At the ML-DFT (r2SCAN) level, Mn2Ag2Al [P4mm] shows a predicted band gap Eg of 0.00 eV.

At the ML-DFT (r2SCAN) level, ZnNbO3F [P2_1/m] shows an effective mass of a hole (m*h) of 3.8 m₀.

At the ML-r2SCAN+rVV10 level, the (102) surface of PtPd3Bi8 [P2/m] shows a workfunction of 4.30 eV.

According to ML-DFT (r2SCAN), the InAlP2(110)/TiSb2 interface has an interfacial energy of 0.89 J/m².

According to ML-DFT (r2SCAN), the (12-30) face of La2P3Pd5Rh3 [P-6] has an E_ads of H2O (r2SCAN) of -0.86 eV.

According to ML-r2SCAN, quasi-harmonic to first order, Sr2RuH6 [Fm-3m] has a r2SCAN-calculated average linear thermal expansivity at room temperature of 17.0 10⁻⁶/K.

According to ML-DFT (r2SCAN), Mg6RuTe2 [P-62m] has a predicted band gap Eg of 0.00 eV.

At the ML-r2SCAN with HSE06's shift level, amorphous Mo49Ga19Si32 (remark: a learned potential made the glass; this method failed a lab check) shows a predicted optical gap E_opt from Tauc extrapolation of 2.78 eV.

At the ML-DFT (r2SCAN) level, iridium(III) sulfate [R-3] shows a static relative permittivity of 6.7.

According to ML-DFT (r2SCAN), the (312) face of CsPaB4H16 [P4_2/m] (from the bulk band edges) has an IP of 4.71 eV.

At the ML-DFT (r2SCAN) level, amorphous Ge21Se49S30 (remark: a learned potential made the glass) shows a static k value of 6.60.

According to ML-r2SCAN+rVV10, the (001) face of Ca2Zr5Ge3Se5 [P4/nmm] has a surface energy of 0.39 J/m².